A fitted model's guesses for real and hypothetical materials

ML-r2SCAN meta-GGA predicts that La₃Ga₂Bi₂ [I-4m2] has a R at the reflectance dip of 40.0 %.

ML-r2SCAN meta-GGA gives LaNiRuSb₂ [P4/nmm] a R at the reflectance dip of 38.7 %.

ML-r2SCAN meta-GGA gives EuYAgAu [F-43m] a R at the reflectance dip of 31.0 %.

ML-r2SCAN meta-GGA gives BaAgRu₂Ga₂ [P4mm] a R at the reflectance dip of 41.7 %.

ML-r2SCAN meta-GGA predicts that MoCu₄Ga [Imma] has a R at the reflectance dip of 52.4 %.

ML-r2SCAN meta-GGA predicts that Sr₂NdGe₂ [C2/m] has a R at the reflectance dip of 40.2 %.

ML-r2SCAN meta-GGA gives LaPd5Al [P4/mmm] a R at the reflectance dip of 45.5 %.

ML-r2SCAN+rVV10 predicts that Pt2GaTe3 [P-3m1] has a R at the reflectance dip of 55.7 %.

ML-r2SCAN meta-GGA gives Ti₃TaS₄ [P-6m2] a R at the reflectance dip of 44.9 %.

ML-r2SCAN meta-GGA predicts that ScNiSbP [P6₃mc] has a R at the reflectance dip of 44.4 %.

ML-r2SCAN meta-GGA gives Pu8Ir2PdC10F11 [Immm] a R at the reflectance dip of 22.6 %.

ML-r2SCAN meta-GGA gives Ba₃Zn₄In₂ [C2/m] a R at the reflectance dip of 37.7 %.

ML-r2SCAN meta-GGA gives Sc2TiSi3 [Immm] a R at the reflectance dip of 43.8 %.

ML-r2SCAN meta-GGA gives Fr2YbF6 [P-62m] a R at the reflectance dip of 3.1 %.

ML-r2SCAN+rVV10 predicts that La₅YCoBi₂B [R3m] has a R at the reflectance dip of 41.4 %.

ML-r2SCAN meta-GGA gives LaCa₃Au₄ [P4/mmm] a R at the reflectance dip of 26.9 %.

ML-r2SCAN meta-GGA gives Y₃Ni₇Sn₂ [R-3m] a R at the reflectance dip of 45.1 %.

ML-r2SCAN meta-GGA predicts that Cd₂Sc₄P₃O₂ [I4/mmm] has a R at the reflectance dip of 24.7 %.

ML-r2SCAN meta-GGA gives Cs₂Cr₃Cu₁₄Sb₁₈Ru₃ [R3m] a R at the reflectance dip of 44.0 %.

ML-r2SCAN meta-GGA gives LaCu₂Ga [P6₃/mmc] a R at the reflectance dip of 40.9 %.

ML-r2SCAN meta-GGA predicts that Y₂Mg₃Ag [Pmm2] has a R at the reflectance dip of 44.4 %.

ML-r2SCAN meta-GGA predicts that ordered Sr₀.₅Ca₀.₅Ag₅ [Pmmm] has a R at the reflectance dip of 61.9 %.

ML-r2SCAN meta-GGA gives SrRuZn2 [Cmcm] a R at the reflectance dip of 49.8 %.

ML-r2SCAN meta-GGA predicts that CoRuB2 [Cmcm] has a R at the reflectance dip of 46.0 %.